Task: estimate the ML-r²SCAN result for ordered CaMg<sub>0.5</sub>Zn<sub>1.5</sub>Ga<sub>2</sub> in P-4m2.
Answer: predicted energy band gap 0.00 eV